# Predictions of a model fitted to DFT for materials that may not exist (not calculations)

ML-r²SCAN run on manganese germanide (MnGe2) (#70) finished: first moment of the normalized phonon density of states = 160 cm^-1
ML-r²SCAN run on Zn2SiS4 (Imma) finished: first moment of the normalized phonon density of states = 240 cm^-1
ML-r²SCAN+rVV10 run on AgAs2Ga3S2 (#115) finished: first moment of the normalized phonon density of states = 187 cm^-1
ML-r²SCAN+rVV10 run on Hf3KN2O2 (#166) finished: first moment of the normalized phonon density of states = 313 cm^-1
ML-r²SCAN run on titanium aluminum nitride (Ti2AlN) (#160) finished: first moment of the normalized phonon density of states = 346 cm^-1
ML-r²SCAN+rVV10 run on AsBaCaSbZn (#36) finished: first moment of the normalized phonon density of states = 123 cm^-1
ML-r²SCAN+U+rVV10 run on Br18Cs3Fr3Hf2Ti2 (#11) finished: first moment of the normalized phonon density of states = 97 cm^-1
ML-r²SCAN+rVV10 run on NaLi7Sc4Al4Te16 (P3) finished: first moment of the normalized phonon density of states = 167 cm^-1
ML-r²SCAN run on GdLi3O7Si2 (#193) finished: first moment of the normalized phonon density of states = 455 cm^-1
ML-r²SCAN run on Rh-Co-Ga compound RhCo5Ga4 (#123) finished: first moment of the normalized phonon density of states = 193 cm^-1
ML-r²SCAN run on hafnium vanadium sulfide (Hf8V8S7) (#42) finished: first moment of the normalized phonon density of states = 218 cm^-1
ML-r²SCAN run on ZrZn16Ge7O32 (R-3) finished: first moment of the normalized phonon density of states = 354 cm^-1
ML-r²SCAN+U run on zinc nickel oxide (ZnNi4O8) (#166) finished: first moment of the normalized phonon density of states = 425 cm^-1
ML-r²SCAN+rVV10 run on barium calcium selenide (BaCa5Se6) (#12) finished: first moment of the normalized phonon density of states = 141 cm^-1
ML-r²SCAN run on Cr-Mo compound Cr3Mo (#225) finished: first moment of the normalized phonon density of states = 228 cm^-1
ML-r²SCAN run on aluminum titanium oxide (Al2TiO5) (#141) finished: first moment of the normalized phonon density of states = 450 cm^-1